Values estimated by a neural network for real and hypothetical materials (not first-principles results):

(100)-oriented orthorhombic YCuSeS surface (space group Pnma), from the bulk band edges / ML-r2SCAN+rVV10 / VBM depth below vacuum: 5.50 eV
(11-20)-oriented rhombohedral Ba2La2MnW2O12 surface (space group R-3m), from the bulk band edges / ML-r2SCAN+U / VBM depth below vacuum: 4.94 eV
C8H9F2N3O4 (space group P-43m), (100) surface, from the bulk band edges / ML-r2SCAN+rVV10 / VBM depth below vacuum: 6.30 eV
(-112)-oriented triclinic CaRh2(P2O7)2 surface (space group P-1), from the bulk band edges / ML-HSE06 / VBM depth below vacuum: 7.64 eV
V2ZnZr2F14 (space group C2/m), (010) surface, from the bulk band edges / ML-HSE06 / VBM depth below vacuum: 5.43 eV
(11-1)-oriented monoclinic ZnVTeO6 surface (space group C2/c), from the bulk band edges / ML-r2SCAN / VBM depth below vacuum: 6.58 eV
(11-20)-oriented rhombohedral LaSnO3 surface (space group R3c), from the bulk band edges / ML-r2SCAN / VBM depth below vacuum: 4.93 eV
KLuS2 (space group R-3m), (10-14) surface, from the bulk band edges / ML-HSE06 / VBM depth below vacuum: 5.35 eV
Sm4SiO8 (space group P21), (001) surface, from the bulk band edges / ML-HSE06 (remark: 4f levels left out) / VBM depth below vacuum: 6.36 eV
(113)-oriented orthorhombic Y2O2Te surface (space group Pnma), from the bulk band edges / ML-HSE06 / VBM depth below vacuum: 4.68 eV
(102)-oriented triclinic Rb2Li2V5O10 surface (space group P-1), from the bulk band edges / ML-r2SCAN+U / VBM depth below vacuum: 2.76 eV
(001)-oriented tetragonal SrCeV2O8 surface (space group I-4m2), from the bulk band edges / ML-HSE06 / VBM depth below vacuum: 8.27 eV